# Values estimated by a neural network for known or invented materials (not calculations)

AuIn3Sr4 (space group No. 123) by ML-r2SCAN meta-GGA → B/G ratio 1.77
Cl6HKSn (space group No. 1) by ML-r²SCAN+rVV10 shifted to the HSE06 gap → predicted excess of the optical onset over the energy gap 0.142 eV